Estimates, from a fitted model

For each compound: ML-estimated characteristic Debye temperature [K]; ML-estimated melting point [K]
Si2Os = 492 1900
CoBiTi₃ = 305 1500
NdSr2PbO6 (Fm-3m) = 359 2100
Ga12Nd2Pt = 286 1000
NbTaHo = 172 1900
Fe₀.₉Co₀.₁Sb₂S₄ = 241 910
Ti₀.₉₄Er₀.₀₆B₁.₉₇ = 1112 3300
WIrCd = 270 1800